HgCoMoO4 [P4122] by ML-r²SCAN+U -> Debye temperature from the mean phonon frequency 616 K
Ba3Zn9P2O17 [P21] by ML-DFT (r2SCAN) -> Debye temperature from the mean phonon frequency 681 K
PtPd2Te2 [Ibam] by ML-DFT (r2SCAN) -> Debye temperature from the mean phonon frequency 210 K
MgMnF6 [R-3] by ML-r²SCAN+U -> Debye temperature from the mean phonon frequency 654 K
S2H8Br3CuVO [P-1] by ML-r²SCAN+rVV10 -> Debye temperature from the mean phonon frequency 1582 K
MgH2C4O4 [C2/c] by ML-DFT (r2SCAN) -> Debye temperature from the mean phonon frequency 1633 K
BaSrHfS4 [I4mm] by ML-r²SCAN+rVV10 -> Debye temperature from the mean phonon frequency 314 K
L12-ordered NiPd3 by ML-DFT (r2SCAN) -> Debye temperature from the mean phonon frequency 283 K